Estimated by a model fitted to DFT

Calculations on H_i [-1] in quartz-type GeO2 with ML-HSE06 yield a migration barrier of 0.66 eV.
Calculations on a nearest-neighbor pair of a F_i interstitial and Ag in place of one Zr atom in monoclinic ZrO2 (space group P21/c) with ML-HSE06 yield a binding energy with pair and constituents neutral of 1.37 eV.
With estimated HSE06, we obtain for the first-neighbour pair formed by Na occupying one B site and the K-on-B substitution in zinc-blende BN (remark: shallow levels aren't counted) a -2/-3 level, VBM-referenced of 3.72 eV.
With ML-predicted HSE06, we obtain for a nearest-neighbor pair of an O atom at an interstitial site and substitutional Re on the Hf sublattice in ferroelectric orthorhombic HfO2 (remark: shallow levels aren't counted) a -2/-3 thermodynamic level below the CBM of 1.2 eV.
With ML-predicted HSE06, we obtain for B on Si's site next to a vacancy of Zr in zircon (ZrSiO4) (remark: shallow levels aren't counted) a thermodynamic -3/-4 level above the valence band of 2.61 eV.
With ML-predicted HSE06, we obtain for Li on Zn's site next to Li on Zn's site in zinc-blende ZnSe an association energy for Li_Zn(-1) + Li_Zn(-1) → Li_Zn–Li_Zn(-2) of -0.43 eV.
With surrogate HSE06, we obtain for a single La atom replacing Ga paired with a single Ag atom replacing Zn at nearest-neighbour distance in crystalline InGaZnO4, with Ga and Zn ordered in rows (remark: shallow levels aren't counted) a ε(+1/0) above the valence band maximum of 0.42 eV.
With surrogate HSE06, we obtain for Be on Si's site next to W on Si's site in 4H-SiC a binding energy (positive if they attract) (Be_Si(-2) + W_Si(0) → Be_Si–W_Si(-2)) of 0.31 eV.
Calculations on the nearest-neighbour configuration of a single Be atom replacing Ga and the Cl_i defect in β-Ga2O3 with estimated HSE06 yield a neutral binding energy of 3.02 eV.
Calculations on interstitial copper next to a potassium interstitial in α-quartz SiO2 with ML-estimated HSE06 yield a binding energy when E_F lies at the valence band's top of -1.35 eV.
Calculations on the In interstitial in charge state +3 in ZnO (space group P63mc) (wurtzite) with estimated r2SCAN yield a migration enthalpy of 1.1 eV.
With ML-predicted HSE06, we obtain for the nearest-neighbour pair of Zr on the Sc sublattice and the Re_Sc substitutional defect in cubic Sc2O3 (space group Ia-3) a E_B (neutral) of 0.7 eV.
Calculations on germanium migration by the interstitial mechanism in BeO (space group P63mc) (wurtzite, charge +2) with ML-estimated r2SCAN yield a kinetic barrier to long-range diffusion of 1.38 eV.
With ML-HSE06, we obtain for H(i)^-1 in InP (space group F-43m) (zinc-blende) a kinetic barrier to long-range diffusion of 1.13 eV.
With ML-HSE06, we obtain for the As-on-Si substitution and a single Na interstitial on neighbouring sites in diamond cubic Si (space group Fd-3m) (remark: shallow levels aren't counted) a +2/0 ionization level above the VBM of 0.87 eV.
Calculations on hafnium replacing an indium atom paired with tungsten substituting for indium in c-In2O3 with estimated HSE06 yield a fixed-charge binding energy (q = +3) of -0.53 eV.
With estimated HSE06, we obtain for diffusing Pd interstitials in the +1 charge state in InGaAs2 (space group P-4m2) (ordered zinc-blende) a migration barrier of 0.25 eV.
With ML-predicted HSE06, we obtain for a nearest-neighbor pair of Sb replacing a Si atom and a S_N substitution in β-Si3N4 a binding energy (positive if they attract) (S_N(-1) + Sb_Si(-1) → S_N–Sb_Si(-2)) of 1.64 eV.
With ML-HSE06, we obtain for C replacing an O atom next to Sc replacing a Si atom in Si2N2O (space group Cmc21) a charge-conserving binding energy for C_O(+1) + Sc_Si(+1) + h⁺ → C_O–Sc_Si(+3) of 3.01 eV.
With estimated HSE06, we obtain for Mo on Al's site next to Y on Al's site in wurtzite AlN (space group P63mc) a reaction energy gain for Mo_Al(-1) + Y_Al(0) → Mo_Al–Y_Al(-1) of 0.33 eV.
With surrogate HSE06, we obtain for Nb on Ti's site next to Ta on Sr's site in tetragonal SrTiO3 (space group I4/mcm) (remark: shallow levels aren't counted) a thermodynamic +4/+3 level above the valence band of 2.81 eV.
With ML-r2SCAN, we obtain for the -1 state of substitutional Cl on the O sublattice diffusing with a O vacancy in Al2O3 (corundum) a migration barrier of 5.28 eV.
With estimated HSE06, we obtain for interstitial Ni beside a Na_C substitution in cubic diamond (C) a neutral complex dissociation energy of 5.08 eV.
Calculations on one Cd atom in place of a host Ga atom in the first coordination shell of the W_Ga substitutional defect in zinc-blende GaP (space group F-43m) with ML-predicted HSE06 yield a complex binding energy, Cd_Ga(-1) + W_Ga(+2) → Cd_Ga–W_Ga(+1) of 0.71 eV.
With estimated HSE06, we obtain for interstitial fluorine beside tin on the gallium site in wurtzite GaN a binding energy for E_F pinned at the valence band's top of -0.59 eV.
With surrogate HSE06, we obtain for interstitial Mn beside substitutional P on the O sublattice in rutile SnO2 (remark: shallow levels aren't counted) a +8/+7 ionization level above the VBM of 0.42 eV.
With ML-predicted HSE06, we obtain for the C-on-Ti substitution paired with H at an interstitial site at nearest-neighbour distance in anatase (TiO2) a defect-pair binding energy for C_Ti(+1) + H_i(+1) → C_Ti–H_i(+2) of 0.72 eV.
With ML-HSE06, we obtain for a complex of interstitial Li and substitutional Y on the Zn site at nearest-neighbour separation in zinc-blende ZnTe a binding energy (positive if they attract) (Y_Zn(+1) + Li_i(+1) → Y_Zn–Li_i(+2)) of -0.16 eV.
With estimated HSE06, we obtain for germanium in place of one hafnium atom paired with lanthanum replacing a zirconium atom in Hf0.5Zr0.5O2 in hafnia's polar orthorhombic form, with Hf and Zr in alternate (001) planes (remark: shallow levels aren't counted) a transition level below conduction band (+1/0) of 4.94 eV.
Calculations on the Te_O substitutional defect in the first coordination shell of the V_Hf defect in hafnon, HfSiO4 with estimated HSE06 yield a binding energy of the -4 complex of 2.02 eV.
With estimated HSE06, we obtain for the Si_Ga-Co_i pair in zinc-blende GaAs a pair binding energy (Si_Ga(+1) + Co_i(+1) → Si_Ga–Co_i(+2)) of -0.37 eV.
Calculations on a nearest-neighbor pair of an extra, interstitial sodium atom and a lithium interstitial in diamond-cubic Ge (space group Fd-3m) with ML-predicted HSE06 yield a complex binding energy, Li_i(+1) + Na_i(+1) + 2 e⁻ → Li_i–Na_i(0) of 0.05 eV.